Compound  Symmetry  Method  Result
Sc4InGaN2  P-6m2, hexagonal  ML-r²SCAN  intraband plasma frequency 3.98 eV
Ti2IrPd  P4/mmm, tetragonal  ML-r²SCAN  intraband plasma frequency 4.65 eV
MgGa2Si6  Immm  ML-r²SCAN  intraband plasma frequency 2.77 eV
Ba4Mg3Sc2  C2/m  ML-r²SCAN  intraband plasma frequency 1.70 eV
Cr3Al2Ge3  P63/mcm  ML-r²SCAN  intraband plasma frequency 2.26 eV
AuSn4S2Ca  P2/m, monoclinic  ML-r2SCAN+rVV10  intraband plasma frequency 4.29 eV
ZrNi2Si2  I4/mmm, tetragonal  ML-r²SCAN  intraband plasma frequency 5.12 eV
Ba3ZnAg3  Imm2, orthorhombic  ML-r²SCAN  intraband plasma frequency 2.81 eV
Fe3MoSn  Cmcm  ML-r²SCAN  intraband plasma frequency 3.24 eV
In5Ga  C2/m  ML-r²SCAN  intraband plasma frequency 9.15 eV
Ba4CaMg4Mn3Rh4  Pmmm, orthorhombic  ML-r²SCAN  plasma energy ħω_p (r2SCAN) 2.17 eV
La6Ir3Sn  P2_1/m, monoclinic  ML-r2SCAN+rVV10  intraband plasma frequency 1.69 eV
Ti4Co2CuMo  P2_1/m, monoclinic  ML-r²SCAN  intraband plasma frequency 2.58 eV
Pd2Al2GeSi  Pnma, orthorhombic  ML-r²SCAN  intraband plasma frequency 5.68 eV
Nb3VRu4  P4/mmm, tetragonal  ML-r²SCAN  intraband plasma frequency 4.58 eV
BaSc4Al5  P4/mmm  ML-r²SCAN  intraband plasma frequency 3.12 eV
TaIrFe2  Pmmn, orthorhombic  ML-r²SCAN  intraband plasma frequency 3.55 eV
Pd2ZrGe  Cmcm  ML-r²SCAN  intraband plasma frequency 3.82 eV
Ba6RhIr2Ag  R3  ML-r²SCAN  intraband plasma frequency 1.92 eV
Mn3Cr4Ir3Ru2  I4/mmm, tetragonal  ML-r²SCAN  plasma energy ħω_p (r2SCAN) 3.39 eV
Y2Pd3PtAl4  R3m  ML-r²SCAN  intraband plasma frequency 4.78 eV
Zr2CuAg  Pmma  ML-r²SCAN  intraband plasma frequency 3.86 eV
Ag7Se2S2  Cm, monoclinic  ML-r²SCAN  intraband plasma frequency 2.09 eV
Ag3ReZn2  P4/mmm, tetragonal  ML-r²SCAN  intraband plasma frequency 6.22 eV
Y3PtSn3  C2/m, monoclinic  ML-r²SCAN  intraband plasma frequency 2.45 eV
Sc2Mg6AgAl  R-3m, rhombohedral  ML-r²SCAN  intraband plasma frequency 3.43 eV
Hf6Sc4Nb2Sb3N8  R-3m, rhombohedral  ML-r²SCAN  plasma energy ħω_p (r2SCAN) 3.32 eV
CuPtTe4  P2/m, monoclinic  ML-r²SCAN  intraband plasma frequency 4.45 eV
LaIn5  Cmmm, orthorhombic  ML-r2SCAN+rVV10  intraband plasma frequency 5.47 eV
Sr2CaGa2Al7  P6_3/mmc, hexagonal  ML-r²SCAN  intraband plasma frequency 4.37 eV
LiMgPdGe  F-43m  ML-r²SCAN  plasma energy ħω_p (r2SCAN) 6.67 eV
Gd2V3Fe17Os4  P3m1, trigonal  ML-r²SCAN  intraband plasma frequency 2.17 eV